Ti3Sn on a-SiO2 by ML-DFT-r2SCAN (remark: a learned potential made the glass; this method failed a lab check) => effective work function 4.10 eV
GaZn on a-Al2O3 by ML-DFT-r2SCAN (remark: a learned potential made the glass; this method failed a lab check) => effective work function 3.88 eV
crystalline MoTaN2 on amorphous ZrO2 with 7 O/nm² between them by ML-DFT-r2SCAN (remark: a learned potential made the glass; this method failed a lab check) => effective work function 4.99 eV
IrW on amorphous HfO2 with 2 O/nm² between them by ML-DFT-r2SCAN (remark: a learned potential made the glass; this method failed a lab check) => effective work function 4.46 eV
crystalline Ta3Mo on a-HfO2, with 2 O/nm² at the interface by ML-DFT-r2SCAN (remark: a learned potential made the glass; this method failed a lab check) => effective work function 3.83 eV
Ta3La on a-ZrO2 by ML-DFT-r2SCAN (remark: a learned potential made the glass; this method failed a lab check) => effective work function 3.58 eV
crystalline MoWN2 on amorphous Al2O3 with 2 O/nm² between them by ML-DFT-r2SCAN (remark: a learned potential made the glass; this method failed a lab check) => effective work function 4.38 eV
crystalline Nb3Pd on a-Al2O3, with 7 O/nm² at the interface by ML-DFT-r2SCAN (remark: a learned potential made the glass; this method failed a lab check) => effective work function 4.32 eV
crystalline TaTi on a-Al2O3 by ML-DFT-r2SCAN (remark: a learned potential made the glass; this method failed a lab check) => effective work function 3.81 eV
crystalline Zr3WN4 on a-Al2O3, with 4.5 O/nm² at the interface by ML-DFT-r2SCAN (remark: a learned potential made the glass; this method failed a lab check) => effective work function 4.48 eV
NiPd on amorphous SiO2 by ML-DFT-r2SCAN (remark: a learned potential made the glass; this method failed a lab check) => effective work function 4.60 eV
TaSi on a-Al2O3 by ML-DFT-r2SCAN (remark: a learned potential made the glass; this method failed a lab check) => effective work function 4.11 eV
largely disordered BaZr on a-Al2O3 by ML-DFT-r2SCAN (remark: a learned potential made the glass; this method failed a lab check) => effective work function 3.14 eV
Hf3V on amorphous Al2O3 with 2 O/nm² between them by ML-DFT-r2SCAN (remark: a learned potential made the glass; this method failed a lab check) => effective work function 3.62 eV
Ta3Al on a-Al2O3 by ML-DFT-r2SCAN (remark: a learned potential made the glass; this method failed a lab check) => effective work function 3.80 eV
crystalline RuAlN2 on amorphous HfO2 with 7 O/nm² between them by ML-DFT-r2SCAN (remark: a learned potential made the glass; this method failed a lab check) => effective work function 5.04 eV